## amorphous Se91La9 oxide
ML-r²SCAN with HSE06's shift results
remark: a learned potential made the glass; this method failed a lab check
estimated Tauc bandgap E_g: 4.40 eV

## Si57Sb43 glass
ML-r²SCAN with HSE06's shift results
remark: a learned potential made the glass; this method failed a lab check
estimated Tauc bandgap E_g: 0.64 eV

## Si0.7Hf0.3O0.8N0.8 glass
ML-r²SCAN with HSE06's shift results
remark: a learned potential made the glass; this method failed a lab check
estimated Tauc bandgap E_g: 4.10 eV

## 60.3SiO2–33.9GeO2–5.8Ta2O5 glass (mol%)
ML-r²SCAN with HSE06's shift results
remark: a learned potential made the glass; this method failed a lab check
estimated Tauc bandgap E_g: 5.71 eV

## 51.6HfO2–38.5SiO2–9.9Ta2O5 glass (mol%)
ML-r²SCAN with HSE06's shift results
remark: a learned potential made the glass; this method failed a lab check
estimated Tauc bandgap E_g: 5.22 eV

## amorphous Y54B46 oxide
ML-r²SCAN with HSE06's shift results
remark: a learned potential made the glass; this method failed a lab check
estimated Tauc bandgap E_g: 6.19 eV

## 33.6Al2O3–21.6B2O3–40SiO2–4.8P2O5 glass (mol%)
ML-r²SCAN with HSE06's shift results
remark: a learned potential made the glass; this method failed a lab check
estimated Tauc bandgap E_g: 6.83 eV

## Sb65Ge7Te28 glass
ML-r²SCAN with HSE06's shift results
remark: a learned potential made the glass; this method failed a lab check
estimated Tauc bandgap E_g: 0.27 eV

## 67SiO2–9.9Al2O3–12.1BaO–11ZrO2 glass (mol%)
ML-r²SCAN with HSE06's shift results
remark: a learned potential made the glass; this method failed a lab check
estimated Tauc bandgap E_g: 5.99 eV

## 62ZrO2–26MgO–9HfO2–3SiO2 glass (mol%)
ML-r²SCAN with HSE06's shift results
remark: a learned potential made the glass; this method failed a lab check
estimated Tauc bandgap E_g: 5.29 eV

## 59.4SiO2–29Y2O3–11.6ZrO2 glass (mol%)
ML-r²SCAN with HSE06's shift results
remark: a learned potential made the glass; this method failed a lab check
estimated Tauc bandgap E_g: 5.85 eV

## amorphous Y94Bi6 oxide
ML-r²SCAN with HSE06's shift results
remark: a learned potential made the glass; this method failed a lab check
estimated Tauc bandgap E_g: 4.26 eV

## Hf0.8Sr0.12Si0.08O0.752N0.752 glass
ML-r²SCAN with HSE06's shift results
remark: a learned potential made the glass; this method failed a lab check
estimated Tauc bandgap E_g: 3.34 eV

## amorphous Ge12S88
ML-r²SCAN with HSE06's shift results
remark: a learned potential made the glass; this method failed a lab check
estimated Tauc bandgap E_g: 2.45 eV

## glassy Ca36Ag64
ML-r²SCAN with HSE06's shift results
remark: a learned potential made the glass; this method failed a lab check
estimated Tauc bandgap E_g: 2.09 eV

## Sn22La23Te55 glass
ML-r²SCAN with HSE06's shift results
remark: a learned potential made the glass; this method failed a lab check
estimated Tauc bandgap E_g: 1.20 eV

## 52Ta2O5–48La2O3 glass (mol%)
ML-r²SCAN with HSE06's shift results
remark: a learned potential made the glass; this method failed a lab check
estimated Tauc bandgap E_g: 5.07 eV

## amorphous Al64Si18B13Hf5 oxynitride with 16% N
ML-r²SCAN with HSE06's shift results
remark: a learned potential made the glass; this method failed a lab check
estimated Tauc bandgap E_g: 5.39 eV

## 79.5TiO2–12B2O3–8.4Na2O glass (mol%)
ML-r²SCAN with HSE06's shift results
remark: a learned potential made the glass; this method failed a lab check
estimated Tauc bandgap E_g: 4.14 eV

## 40B2O3–30Y2O3–17Al2O3–13Sc2O3 glass (mol%)
ML-r²SCAN with HSE06's shift results
remark: a learned potential made the glass; this method failed a lab check
estimated Tauc bandgap E_g: 6.18 eV

## amorphous Ge7In5Se88
ML-r²SCAN with HSE06's shift results
remark: a learned potential made the glass; this method failed a lab check
estimated Tauc bandgap E_g: 1.45 eV

## Si0.93Ba0.07O0.51N0.947 glass
ML-r²SCAN with HSE06's shift results
remark: a learned potential made the glass; this method failed a lab check
estimated Tauc bandgap E_g: 4.76 eV

## B0.42Al0.34Si0.24O1.158N0.308 glass
ML-r²SCAN with HSE06's shift results
remark: a learned potential made the glass; this method failed a lab check
estimated Tauc bandgap E_g: 5.69 eV

## amorphous Fe58Al29Ge9P4 oxide
ML-r²SCAN with HSE06's shift results
remark: a learned potential made the glass; this method failed a lab check
estimated Tauc bandgap E_g: 4.10 eV